Estimates for ideal, clean interfaces

cubic FeCo(110)/double perovskite Ca<sub>3</sub>WO<sub>6</sub>(10-1) interface / surrogate r2SCAN+rVV10 (remark: this method failed a lab check: work of separation) / work of interfacial separation 1.69 J m-2
P63/mmc Ru2B3(10-12) on Fm-3m Pb(111) / surrogate r2SCAN+rVV10 / work of interfacial separation 2.2 J m-2
cubic LuMg(100)/hexagonal Cd(0001) interface / surrogate r2SCAN+rVV10 / work of interfacial separation 2.17 J m-2
α-V<sub>3</sub>S(110)/tetragonal WSi<sub>2</sub>(001) interface / surrogate r2SCAN+rVV10 / work of interfacial separation 3.68 J m-2
L12 NbRh<sub>3</sub>(100)/M-LiTa<sub>3</sub>O<sub>8</sub>(110) interface / surrogate r2SCAN+rVV10 (remark: this method failed a lab check: work of separation) / work of interfacial separation 1.18 J m-2
orthorhombic Zr<sub>3</sub>AlN(001)/cubic BaMoO<sub>3</sub>(100) interface / surrogate r2SCAN+rVV10 / work of interfacial separation 3.27 J m-2
Pm-3m YbPd(111) on Fm-3m SrF2(111) / surrogate r2SCAN+rVV10 (remark: this method failed a lab check: work of separation) / work of interfacial separation 0.83 J m-2
Pnma Ru2Si(001) on P-3m1 SrZn2P2(10-11) / surrogate r2SCAN+rVV10 (remark: this method failed a lab check: work of separation) / work of interfacial separation 1.61 J m-2
cubic RbCl(110)/hexagonal BN(0001) interface / surrogate r2SCAN+rVV10 / work of interfacial separation 0.24 J m-2
tetragonal InBi(001)/tetragonal KAlF<sub>4</sub>(001) interface / surrogate r2SCAN+rVV10 (remark: this method failed a lab check: work of separation) / work of interfacial separation 0.22 J m-2
cubic Mo<sub>3</sub>Ge(100)/tetragonal Ni<sub>2</sub>B(101) interface / surrogate r2SCAN+rVV10 / work of interfacial separation 4.41 J m-2
P42/mnm MgF2(101) on P-3m1 CaMg2Sb2(10-11) / surrogate r2SCAN+rVV10 / work of interfacial separation 0.64 J m-2
cubic YSe(100)/cubic Pd<sub>3</sub>Sn(100) interface / surrogate r2SCAN+rVV10 / work of interfacial separation 2.72 J m-2
Fd-3m Si(100) on P-4m2 InGaAs2(001) [zincblende (100)] / surrogate r2SCAN+rVV10 / work of interfacial separation 1.84 J m-2
cubic ScAs(100)/TiSi<sub>2</sub>(111) [Fddd] interface / surrogate r2SCAN+rVV10 / work of interfacial separation 1.04 J m-2
tetragonal HfO<sub>2</sub>(001)/sulvanite-type Cu<sub>3</sub>TaTe<sub>4</sub>(110) interface / surrogate r2SCAN+rVV10 / work of interfacial separation 0.49 J m-2